According to ML-r2SCAN, the (111) surface of calcium disulfate (CaS2O7) in P-1 (from the bulk band edges) has an ionization potential of 8.74 eV.
At the ML-HSE06 level, the (001) surface of Na2AsH in I4mm (from the bulk band edges) shows an ionization potential of 3.28 eV.
At the ML-r2SCAN+U level, the (010) surface of Co2GaF7 in P21212 (from the bulk band edges) shows an ionization potential of 7.82 eV.
At the ML-HSE06 level, the (110) surface of GdFeCrO4 in Imma (from the bulk band edges) shows an ionization potential of 4.49 eV.
At the ML-HSE06 level, the (100) surface of PbMo2O5(SeO3)2 in P-1 (from the bulk band edges) shows an ionization potential of 7.91 eV.
According to ML-HSE06, the (101) surface of anhydrous magnesium oxalate (MgC2O4) in P21/c (from the bulk band edges) has an ionization potential of 8.81 eV.
At the ML-r2SCAN+U level, the (011) surface of LuV2O6 in P-1 (from the bulk band edges) shows an ionization potential of 6.65 eV.
According to ML-HSE06, the (012) surface of Fe9Si12B3O40NH8 in P1 (from the bulk band edges) has an ionization potential of 6.19 eV.
At the ML-r2SCAN level, the (001) surface of ZnGeAsP in I212121 (from the bulk band edges) shows an ionization potential of 5.32 eV.
At the ML-HSE06 level, the (110) surface of CsNbB2O6 in Pmn21 (from the bulk band edges) shows an ionization potential of 6.99 eV.
At the ML-r2SCAN+U level, the (20-23) surface of BaLaScZrO6 in P-6m2 (from the bulk band edges) shows an ionization potential of 5.35 eV.
According to ML-r2SCAN, the (001) surface of Mg2OSe in Pmmn (from the bulk band edges) has an ionization potential of 5.43 eV.